Machine-learning estimates, not calculations

* monoclinic HfO2 (P21/c), Ca on Hf's site next to interstitial N: estimated HSE06 binding energy (positive if they attract) (Ca_Hf(-2) + N_i(+3) → Ca_Hf–N_i(+1)) 2.37 eV
* 4H-SiC (P63mc, hexagonal), Zr_C-v_Si: ML-HSE06 binding energy (positive if they attract) (Fermi level at mid-gap) 4.81 eV